Estimates for ideal, clean interfaces

| compound | theory | remark | work of separation [J/m²] |
|---|---|---|---|
| tetragonal SnF4(001)/tetragonal BaO2(001) | ML-r2SCAN+rVV10 | - | 0.29 |
| cubic CdTe(110)/cubic BP(100) | ML-r2SCAN+rVV10 | - | 1.24 |
| hexagonal Pd2Si(0001)/cubic LaSn3(111) | ML-r2SCAN+rVV10 | - | 2.31 |
| rock-salt NiO(100)/hexagonal SrAs(10-10) | ML-r2SCAN+rVV10 | - | 0.99 |
| cubic LaMg2(100)/kesterite Cu2ZnGeTe4(001) | ML-r2SCAN+rVV10 | this method failed a lab check: work of separation | 2.64 |
| orthorhombic Te2SO7(010)/cubic RbAu(110) | ML-r2SCAN+rVV10 | - | 0.41 |
| L12 NbIr3(110)/cubic NbO(100) | ML-r2SCAN+rVV10 | - | 4.91 |
| monoclinic NbSb2(001)/D88 Ti5Si3(10-10) | ML-r2SCAN+rVV10 | - | 3.31 |
| cubic BaSnO3(100)/orthorhombic LaOS(111) | ML-r2SCAN+rVV10 | - | 1.67 |
| Fm-3m YH2(110) on Pm-3m TiRe(100) | ML-r2SCAN+rVV10 | - | 3.03 |
| hexagonal Pd2Si(0001)/hexagonal Ta2GaC(0001) | ML-r2SCAN+rVV10 | - | 4.7 |
| P4/mmm CoPt(101) on Pm-3m HoHg(111) | ML-r2SCAN+rVV10 | - | 3.33 |
| cubic ScAl3(100)/β′-TaRu(101) | ML-r2SCAN+rVV10 | - | 3.71 |
| cubic AcH2(111)/cubic LaPd3(100) | ML-r2SCAN+rVV10 | - | 2.72 |
| hexagonal SrPd5(10-10)/cubic TaN(100) | ML-r2SCAN+rVV10 | - | 3.1 |
| cubic PtP2(100)/tetragonal AlInAs2(001) [zincblende (100)] | ML-r2SCAN+rVV10 | - | 1.4 |